Estimated by a model fitted to DFT

| Formula | Space group | Case | Functional | Migration barrier [eV] |
|---|---|---|---|---|
| AlN | P63mc | As migration by the interstitial mechanism, wurtzite, charge +1 | surrogate r²SCAN | 1.23 |
| β-Ga2O3 | - | diffusion of interstitial N, singly negative | surrogate r²SCAN | 1.33 |
| CaF2 | Fm-3m | Cr migration by the interstitial mechanism, fluorite-type, charge 0 | ML-predicted r²SCAN | 0.92 |
| Cu2O | Pn-3m | As migration by the interstitial mechanism, cuprite, charge -1 | ML-predicted r²SCAN | 0.59 |
| zinc-blende ZnS | - | diffusion of S-site Te via S vacancies, doubly positive | ML-predicted HSE06 | 2.03 |
| ZrO2 | P21/c | Te migration by the interstitial mechanism, monoclinic, charge +2 | surrogate r²SCAN | 2.41 |
| polar orthorhombic HfO2 | - | diffusion of interstitial Mn, net charge +4 | ML-predicted HSE06 | 3.01 |
| InP | - | diffusion of interstitial Au, singly negative | estimated HSE06 | 0.77 |
| ordered crystalline InGaZnO4 | - | diffusion of interstitial W, doubly positive | ML-r²SCAN | 1.22 |
| AlAs | F-43m | W migration by the interstitial mechanism, zinc-blende, charge +2 | ML-HSE06 | 1.66 |
| YF3 | Pnma | Sn migration by the interstitial mechanism, orthorhombic, charge 0 | estimated r²SCAN | 0.7 |
| zinc-blende BAs | - | diffusion of interstitial Hf, doubly positive | estimated HSE06 | 2.58 |
| bixbyite Y2O3 | - | diffusion of interstitial Co, doubly positive | estimated r²SCAN | 1.09 |
| diamond-cubic C | - | diffusion of interstitial La, singly positive | surrogate r²SCAN | 3.12 |
| 3C-SiC | - | diffusion of Si-site As via Si vacancies, doubly negative | ML-HSE06 | 3.46 |
| CdTe | - | diffusion of interstitial I, singly negative | ML-r²SCAN | 0.83 |
| Si | - | diffusion of interstitial Be, net charge 0 | ML-r²SCAN | 0.64 |
| orthorhombic Si2N2O | - | diffusion of interstitial P, triply positive | ML-predicted r²SCAN | 1.38 |
| rhombohedral YOF | - | diffusion of interstitial S, net charge 0 | ML-estimated r²SCAN | 1.11 |
| bcc Ta | - | diffusion of interstitial F | ML-predicted r²SCAN | 0.73 |
| BN | P63/mmc | Se migration by the interstitial mechanism, hexagonal, charge 0 | surrogate r²SCAN | 0.12 |
| ZnSe | - | diffusion of interstitial Cr, triply positive | surrogate r²SCAN | 1.16 |
| Ge | Fd-3m | Mn migration by the interstitial mechanism, diamond-cubic, charge 0 | surrogate r²SCAN | 0.31 |
| GaP | - | diffusion of interstitial Au, singly positive | ML-predicted r²SCAN | 0.55 |